README: all listed values are machine-learned estimates of what the stated method would give and should not be cited as calculations or measurements. Some random noise has been added.

In this work, the relaxed separation energy per unit area for ReB2(11-20) (rhenium diboride structure) covered first with 4.0 atoms/nm² of Cl and then with Ag(111) (remark: this method has passed no lab check, and failed one on pairs that react) at the ML-predicted r2SCAN+rVV10 level is 0.7 J/m².
For a defect pair in SiGe, ordered as zinc blende (the real alloy is random) with one N atom in place of a host Ge atom next to interstitial Pd, the neutral-pair binding energy (positive when the pair is more stable than its separate neutral parts) at the ML-predicted HSE06 level of theory is 1.62 eV.
Going by ML-predicted HSE06, the neutral-pair binding energy for SiC (F-43m) containing one Bi atom in place of a host Si atom and the H-on-C substitution as nearest neighbours should be about 4.0 eV.
At the ML-predicted HSE06 level, the binding energy (separated minus paired, all defects neutral) for the 1NN complex of the Li_W substitutional defect with Ru at a site normally held by W in monolayer WSe2 is about 1.3 eV.
With exchange and correlation described by ML-predicted r2SCAN+rVV10, the relaxed work of separation (impurity left on the energetically preferred surface) for TiO2(100) (rutile structure) covered first with 2.5 atoms of N per square nanometre and then with Ir(001) (remark: this method failed a lab check: a work of adhesion's change between two substrates) is 1.2 J/m2.
ML-predicted HSE06 predicts the defect-defect binding energy for interstitial Na with the Bi_P substitutional defect as its nearest neighbour in zinc-blende GaP (remark: all defects neutral) to be 0.12 eV.
